crystal & functional & remark & Schottky barrier Φ$_n$ [eV] \\
\hline
Fm$\bar{3}$m Al(100)/P2$_1$/c Bi$_2$O$_3$(010) interface & ML-r2SCAN+rVV10 with HSE06 band edges & this method failed a lab check & 0.80 \\